Neural-network predictions for known or invented materials (not calculations):

the ErH2–GaAs(001) interface was studied in ML-r2SCAN meta-GGA, where its energy per unit interface area equals -0.2 J/m². the Al3Y/HfO2 interface was studied in ML-r2SCAN meta-GGA (remark: a learned potential made the glass), where its unrelaxed work of adhesion equals 2.2 J/m². Within ML-HSE06 on a learned potential's paths, sulfur vacancy diffusion in GaS (Pnnm, orthorhombic) (ion charge: -2, path: the easiest) is found to have a migration barrier E_m of 1.0 eV. SrZrxTi1−xO3 (x = 0.5)/BiInO3 on a (001) NdGaO3 substrate was studied in an ML model of a dielectric-dependent hybrid + SOC (remark: this method failed a lab check), where its CBM of BiInO3 relative to SrZr0.5Ti0.5O3 equals 0.0 eV.